Approximate values: calculated results with some random noise added.

The predicted migration barrier in all three dimensions for Hf$_{\mathrm{i}}$ diffusion in MgO (q=+4) (remark: 1 of the search's elastic bands or relaxations gave no result, which could hide a lower path; r2SCAN's barrier changed by +1.18 eV from the smaller supercell to the larger, so it may not be converged in the cell's size; In r2SCAN another form that isn't compact lies up to 0.4 eV below the one that the barrier counts from), using approximate r2SCAN, is 3.6 eV.
The approximate HSE06 number for the migration barrier in all three dimensions of Cr$_{\mathrm{i}}$ diffusion in Ge (q=+1, unpaired electrons: 5) is 0.33 eV.
We consider V$_{\mathrm{Ti}}$-mediated Sn$_{\mathrm{Ti}}$ diffusion in C54 TiSi$_{2}$, for which the approximate r2SCAN migration barrier height along [1 0 1] is about 3.81 eV.
Note on Br$_{\mathrm{i}}$ diffusion in polar orthorhombic HfO$_{2}$ (q=-1) (remark: In r2SCAN a form with the displaced host atom further from the guest, or the host further rearranged, lies up to 0.3 eV below the lowest compact form): migration barrier height along [0 0 1] with approximate r2SCAN is 1.00 eV.
For Al migration by the interstitial mechanism in InP (F-43m, zinc-blende, charge +3), the migration barrier in all three dimensions expected from approximate r2SCAN is about 2.0 eV.
For the migration barrier in all three dimensions for Ca$_{\mathrm{i}}$ diffusion in rhombohedral YOF (q=+2) (remark: In r2SCAN the search met a form with two or more host atoms on other elements' sites, 2.2 eV under the path's top), the approximate r2SCAN value is about 3.43 eV.
In the case of V$_{\mathrm{N}}$-mediated O$_{\mathrm{N}}$ diffusion in AlN (q=+2) (remark: The guest and the vacancy have formal charges of one sign, so they may repel, and be kept together only by the definition), the migration barrier within the (0 0 1) plane from approximate r2SCAN is about 3.89 eV.
Evaluating the migration barrier within the (0 0 1) plane for V$_{\mathrm{O}}$-mediated C$_{\mathrm{O}}$ diffusion in tetragonal SnO (q=0) with approximate HSE06 gives 1.0 eV.
